ML estimates (not first-principles results).

| Compound | Space group | Case | Method | Remark | Result |
|---|---|---|---|---|---|
| Co2C | Pnnm | - | ML-r²SCAN | without LO-TO splitting | highest zone-center phonon frequency 716 cm⁻¹ |
| amorphous Ta80Mg12Hf8 oxide | - | - | ML-r2SCAN+rVV10 | a learned potential made the glass | density 7.49 g/cm³ |
| Bi4La2RhRu3 | P4/nmm, #129 | - | ML-r²SCAN | - | bulk modulus 105 GPa |
| Sm3Au3Sb4 | C2/m | - | ML-r²SCAN | - | mean electron effective mass 0.28 electron masses |
| melt-quenched amorphous W–Ti–Hf (56 at.% W, 32 at.% Ti and 12 at.% Hf) | - | - | ML-r²SCAN | a learned potential made the glass; the modulus is about 15% above a fully relaxed glass's | Young's modulus 140 GPa |
| LaGaO3/BaTiO3 heterostructure (substrate: KTaO3(001)) | - | - | an ML model of a dielectric-dependent hybrid + spin-orbit coupling | this method failed a lab check | hole barrier from the first layer into the second -0.28 eV |
| Al3Au2RhZr3 | P-62m, #189 | - | ML-r²SCAN | - | shear modulus 69 GPa |
| Hf7Mo4O48P8Ti | P1, #1 | - | ML-r²SCAN | - | electronic permittivity by r2SCAN 3.07 |
| LaPt8O24 | P42/mcm | - | ML-HSE | - | estimated band gap 0.00 eV |
| Mg3Sc2 | Cmce, #64 | - | ML-r2SCAN, quasi-harmonic to first order | - | mean linear thermal expansion at 300 K by r2SCAN 15.3 10⁻⁶/K |
| ZnMnTa2O8 | C2 | - | ML-r2SCAN+U | without LO-TO splitting | highest zone-center phonon frequency 852 cm⁻¹ |
| film of cubic ZnSe(110) on trigonal Ag2BaS2(0001) | - | - | ML-r2SCAN+rVV10 with HSE06 band edges | - | valence offset (film less substrate) -0.12 eV |
| Mn2O8V3 | C2/m, #12 | at 300 K | ML-r2SCAN+U | - | isotopically pure lattice thermal conductivity 5.1 W/(m K) |
| Ag2AlSiS4 | Pmn21 | Ge on Al's site | ML-HSE | further charges may be stable | transition level above valence band (0/-1) 0.90 eV |
| P2Pd5Pt5 | C2/m, #12 | - | ML-r²SCAN | - | shear modulus 44.6 GPa |
| Sc15Sn12Pb2S6 | I4/m | - | ML-PBEsol + spin-orbit coupling | - | resistivity at 300 K 48 μΩ cm |